| crystal | space group | method | estimated band gap [eV] |
|---|---|---|---|
| SrYMgTaO6 | Pc | ML-r2SCAN+rVV10 | 4.83 |